compound, symmetry, method, B0 [GPa]
Mo11PdSi24, P1, ML-r²SCAN, 204
Ca3Ag2Pt2, Cmmm, ML-r²SCAN, 60